However they are worded, all statements below give machine-learned estimates of the named method's results, not calculations or measurements. Some random noise has been added.

Density functional theory with ML-predicted r2SCAN puts the interfacial segregation energy (energy at the preferred interface site, taking the semiconductor interior as zero) for a substitutional Ga atom at an interface site in the amorphous La0.6Al0.4O1.5/Ge(001) stack (remark: an idealized interface; a learned potential made the glass) at about -0.62 eV.
For a pair of adjacent defects in rutile GeO2 comprising a single Ru interstitial and Sb substituting for O, the binding energy (separated minus paired, all defects neutral) expected from ML-predicted HSE06 is about 2.0 eV.
Question: For the Ir(001)/IrO2(110) (rutile structure) interface after the addition of 13.8 atoms/nm² of B (remark: this method has passed no lab check, and failed one on pairs that react), what is the relaxed film-substrate work of separation in ML-predicted r2SCAN+rVV10? Answer: 3.1 J/m².
The ML-predicted HSE06 number for the pair binding strength (energy by which the neutral pair lies below its separate neutral constituents) of one Li atom in place of a host La atom adjacent to an interstitial Nb atom in hexagonal La2O3 is 6.28 eV.
The pair binding energy (neutral charge states, negative if unbound) obtained with ML-predicted HSE06 for one Pt atom in place of a host Ge atom with substitutional Cu on the Ge site as its nearest neighbour in germanium is about 0.3 eV.
Question: For a pair of adjacent defects in rutile SnO2 comprising the Ag interstitial and a vacant Sn site, what is the binding energy (separated minus paired, all defects neutral) in ML-predicted HSE06? Answer: 8.3 eV.
